# Approximate values from a learned model for real and hypothetical materials

formula	space group	case	theory	IP [eV]
Ti4Te3SeBr4(001)	P1, #1	from the bulk band edges	ML-r²SCAN+U+rVV10	5.4